Machine-learning estimates for known or invented materials

Calculations on monolayer α-In₂Se₃ (octahedral In down) contacted by Co(0001) with ML-r²SCAN+rVV10 yield a Wad (unrelaxed) of 2.21 J m-2.
Calculations on monolayer GaSe contacted by Pd(110) with ML-r²SCAN+rVV10 yield a Wad (unrelaxed) of 1.24 J m-2.